All results below come from a machine-learned surrogate that estimates what the named method would give; none is a calculation or measurement. Some random noise has been added.

Turning to a Mg–Nb defect pair (MgGe–NbGe) in Ge, the ML-HSE binding energy (positive if they attract) (between neutral defects) amounts to 1.62 eV.
ML-HSE | Sn on Si's site next to interstitial Sc in zinc-blende SiGe (F-43m, an ordered alloy) | binding energy (positive if they attract) (between neutral defects) | 0.6 eV
With ML-HSE, the interstitial trapping energy for the complex formed when interstitial zirconium joins a vacancy with two Sn on neighbouring lattice sites in diamond-cubic Ge (Fd-3m, no. 227) (remark: all defects neutral) is 2.4 eV.
With exchange and correlation described by ML-HSE, the E_b (neutral defects, isolated defects minus complex) for Na_i–Bi_Ge in zinc-blende Si0.5Ge0.5 (ordered alloy phase) is -0.03 eV.
The association energy (neutral pair from neutral constituents, positive if bound) obtained with ML-HSE for an interstitial niobium atom adjacent to an interstitial lithium atom (Nb_i–Li_i) in Si (silicon) is about 0.92 eV.
For Ta_Ge–Hf_i in germanium, the ML-HSE binding energy (positive if they attract) (between neutral defects) is 1.7 eV.
Using ML-HSE, we find that the pairing energy (neutral pair from neutral constituents, positive means attraction) for a complex of niobium at an interstitial site and cobalt at an interstitial site in diamond-cubic Ge (Fd-3m) is about 1.3 eV.
Here the binding energy for neutral defects (energy released on pairing) for the (Pd_Si–Pt_i) defect complex in diamond cubic silicon is given by ML-HSE as 2.1 eV.
Within the ML-HSE approximation, the interstitial-to-cluster binding energy for an interstitial hafnium atom attached to a dopant-vacancy complex of composition BiV in diamond-cubic germanium (remark: all defects neutral) takes the value 2.3 eV.
Checked the ML-HSE E_bind (neutral defects, positive if bound) for Ga on Si's site next to Y on Ge's site in zinc-blende SiGe (F-43m, an ordered alloy) and got 0.65 eV.
The entry for the complex formed when the Al_i defect joins the BeV complex in diamond cubic Si (Fd-3m) records the ML-HSE interstitial trapping energy (energy before capture minus energy after, neutral charge states throughout) as 5.4 eV.
Question: For the nickel interstitial paired with the zinc interstitial in zinc-blende Si0.5Ge0.5 (modeled as an ordered alloy), what is the E_bind for neutral pair from neutral constituents (isolated defects minus complex) in ML-HSE? Answer: 1.35 eV.
Next is a complex of Cl in an interstitial position and substitutional Fe (Cl<sub>i</sub>–Fe<sub>Ge</sub>) in diamond-cubic germanium, where ML-HSE puts the binding energy (positive if they attract) (between neutral defects) at about 0.9 eV.
